Rough figures, taken from calculations and perturbed at random.

For the HfNI/MoSeS vdW heterojunction, the CBO (HfNI − MoSeS) at the approximate r2SCAN+rVV10 with HSE06 band edges level of theory is 0.34 eV.
The approximate hybrid DFT (HSE06) value of the binding energy of the complex (neutral pair from neutral constituents, > 0 is attractive) for substitutional Y on the Ge site adjacent to H in an interstitial position in quartz-type germanium oxide (remark: Y_Ge can rearrange into a lower defect) is about 5.06 eV.
For Br migration by the interstitial mechanism in C (Fd-3m, diamond-cubic, charge -1) (remark: r2SCAN's barrier changed by +0.36 eV from the smaller supercell to the larger, so it may not be converged in the cell's size), approximate DFT (r2SCAN) gives the 3D migration barrier as 6.12 eV.
The approximate DFT (r2SCAN) 3D migration barrier for interstitial Zr diffusion in bixbyite yttrium(III) oxide (Ia-3, q=+4) (remark: r2SCAN's barrier changed by -0.51 eV from the smaller supercell to the larger, so it may not be converged in the cell's size; In r2SCAN a form with the displaced host atom further from the guest, or the host further rearranged, lies up to 0.5 eV below the lowest compact form) is 1.85 eV.
For a system consisting of migration of the Nb_Hf–v_Hf pair in monoclinic hafnium dioxide (P21/c, q=-3), the approximate DFT (r2SCAN) upper-bound migration barrier for 3D percolation is 3.96 eV.
Approximate hybrid DFT (HSE06) predicts the binding energy of the complex (neutral pair from neutral constituents, > 0 is attractive) for substitutional Be on the Ga site adjacent to substitutional Te on the Sb site in cubic gallium(III) antimonide to be about 1.2 eV.
In approximate DFT (r2SCAN), the E_seg (from bulk Si) associated with As replacing Ge or Si at the interface between Si0.5Ge0.5 and the Si(001) substrate (0.84×10¹⁴ per cm²) (remark: the alloy is an ordered stand-in) is about 0.04 eV.
